Approximate values: calculated results with some random noise added.

Property: valence-band edge of In0.5Al0.5As above that of InP; system: the junction between InAlAs (In fraction 0.5) and InP grown on InP(001); approximate HSE06+SOC value: about 0.29 eV.
This section concerns In on Sn's site next to In on Sn's site in rutile SnO2 (P42/mnm), whose E_bind for (In(Sn)–In(Sn))^2- formed from In(Sn)^- + In(Sn)^- (positive if bound) in approximate hybrid DFT (HSE06) is -0.5 eV.
Our approximate r2SCAN+rVV10 with HSE06 band edges estimate of the valence-band edge of HfS2 above that of MoSeS for MoSeS on HfS2 (remark: this method failed a lab check: barrier for holes) is -0.90 eV.
The approximate DFT (r2SCAN) result for the grain-boundary segregation free energy ΔG_seg of oxygen in cobalt at 750 K is about -0.79 eV.
The (+/0) level relative to the valence band maximum obtained with approximate DFT (r2SCAN) for the (Zr(Si)–S(O)) defect complex in alpha-quartz silicon(IV) oxide is about 0.74 eV.
We report the approximate HSE06+SOC conduction-band edge of InP above that of Zn0.5Cd0.25Mg0.25S0.25Se0.4375Te0.3125 for the junction between Zn0.5Cd0.25Mg0.25S0.25Se0.4375Te0.3125 and InP grown on InP(110) (remark: this method failed a lab check: barrier for electrons) as 0.0 eV.
If approximate r2SCAN+rVV10 with HSE06 band edges is used for a cubic Cu3Au(100)/orthorhombic Sb2S3(100) stack (remark: this method failed a lab check: a barrier's change between two metals on one substrate), the resulting Schottky barrier Φ_p is 1.2 eV.
When Te on As's site next to a vacancy of Ga in CuAu-I ordered InGaAs2 (P-4m2, an ordered alloy) (remark: v_Ga can rearrange into a lower defect) is treated with approximate hybrid DFT (HSE06), the E_bind for neutral pair from neutral constituents (positive if bound) is about 1.50 eV.
For the E_bind for neutral pair from neutral constituents (positive if bound) for Cl on O's site next to Hf on Al's site in alpha-Al2O3 (R-3c) (remark: Cl_O–Hf_Al(0) has rearranged away from the named sites; the host may rearrange around Cl_O–Hf_Al(0)), the approximate hybrid DFT (HSE06) value is 2.01 eV.
The predicted E_bind for (O(N)–Si(B))^2+ formed from O(N)^+ + Si(B)^+ (positive if bound) for the (Si(B)–O(N)) defect complex in hexagonal boron nitride, using approximate PBE0, is about -0.93 eV.
Evaluating the conduction-band edge of BN above that of TiNBr for BN on TiNBr with approximate r2SCAN+rVV10 with HSE06 band edges gives 3.70 eV.
Method: approximate DFT (r2SCAN); property: 3D migration barrier; structure: N migration by the interstitial mechanism in MgO (Fm-3m, rock-salt, charge -1); value: 0.72 eV.
Within the approximate DFT (r2SCAN) approximation, the impurity energy in bulk Si0.5Ge0.5 relative to bulk germanium for H as an interstitial at the interface of Si0.5Ge0.5 on Ge(001) (1.55×10¹⁴ per cm²) (remark: the alloy is an ordered stand-in) takes the value about -0.27 eV.
For diffusion of In-site Sc via In vacancies in indium monophosphide (#216, zinc-blende, q=-3), we find the approximate hybrid DFT (HSE06) peak energy of the highest guest-atom jump to be 0.55 eV.
